(0 1 1)-oriented CaBi₃O₇ surface in Pnma, no. 62 | ML-r²SCAN+rVV10 | work function: 5.32 eV
LiZn₂PrSe₄ in R3m, no. 160 | ML-hybrid DFT (HSE06) (remark: 4f levels left out) | predicted band gap: 1.95 eV
Al₀.₁₂₅Ga₀.₈₇₅As₀.₄₃₇₅Sb₀.₅₆₂₅/GaSb₀.₅As₀.₅ heterojunction, strained to InP (001) | ML-HSE06 + SOC (remark: this method failed a lab check) | hole barrier from the first layer into the second: 0.01 eV
(101̄1)-oriented IrCu₄ surface in P3₁21, no. 152 | ML-DFT (r2SCAN) | surface energy: 1.83 J/m²
orthorhombic Ca₂Si(011)/cubic HfPdSn(110) stack | ML-r²SCAN+rVV10 with HSE06 band edges | valence offset (film less substrate): -0.02 eV
Ca₂AgZn₃Sn₄ in P4̄m2, no. 115 | ML-DFT (r2SCAN) | shear modulus: 17.7 GPa
ScCrRh₆ in P4/mmm, no. 123 | ML-DFT (r2SCAN) | plasma frequency: 4.61 eV
(0 0 1)-oriented LaScSi surface in Pnma, no. 62 | ML-DFT (r2SCAN) | surface energy: 1.05 J/m²